Neural-network predictions for materials that may not exist

ML-r²SCAN run on BaZnIn₆ [P4/mmm, no. 123] finished: C13 = 31 GPa
ML-r2SCAN+rVV10 run on Ba6MoO6(BO3)2 [Cmcm] finished: predicted band gap volume deformation potential = 0.7 eV
ML-r²SCAN run on SrNi₃Al₂ [P6/mmm, no. 191] finished: unscreened plasma energy (minimum over polarisation directions) = 2.6 eV
ML-r²SCAN run on LaNiBi [F-43m], (100) surface finished: predicted band gap at the surface = 0.1 eV
ML-HSE06 with spin–orbit coupling run on interface of Hg₀.₁₈₇₅Mg₀.₈₁₂₅S with MgS₀.₉₃₇₅Se₀.₀₆₂₅, pseudomorphic on Ge(110) finished: predicted energy gap of Hg₀.₁₈₇₅Mg₀.₈₁₂₅S = 3.2 eV
ML-r²SCAN run on La9Mg9Te3O38 [P-3m1] finished: me* (∥ ab) = 7 m₀
ML-r²SCAN run on Co₂Ni₄Zn [C2/m, no. 12] finished: imaginary dielectric function ε2 (interband only) at 1 eV = 41
ML-r2SCAN+rVV10 run on CaY₂BiTe₂ [Immm, no. 71] finished: lowest Drude plasma frequency = 3.2 eV
ML-r²SCAN run on TmAlB3S3Br6F21 [Fm-3m] finished: volumetric mass density = 3.1 g cm⁻³
ML-r²SCAN run on CaMg₂Cu₃ [R3m, no. 160] finished: imaginary dielectric function ε2 (interband only) at 3 eV = 5.6
ML-r2SCAN+rVV10 run on face-centered cubic Ag(100) on a L21 Co₂MnSn(100) substrate finished: ΔΦ (Ag relative to Co₂MnSn) = 0.0 eV
ML-r²SCAN run on V2Ni4Pt3 [C2/m] finished: imaginary dielectric function ε2 (interband only) at 1 eV = 61
ML-r2SCAN+rVV10 run on Mg2Al2Se5 [P-3m1], neutral Se vacancy finished: change in total cell magnetization due to one vacancy = 0.00 μB
ML-r²SCAN run on Mn₂N (dimanganese nitride) [Cmmm, no. 65] finished: shear wave velocity = 3.8 km/s
ML-r2SCAN+rVV10 run on Cs3K2Ag5Po5 [Im-3] finished: predicted fundamental gap including spin–orbit effects = 0.6 eV
ML-r²SCAN run on CaGeAl₄ [Pmma, no. 51] finished: imaginary dielectric function ε2 (interband only) at 1.25 eV = 44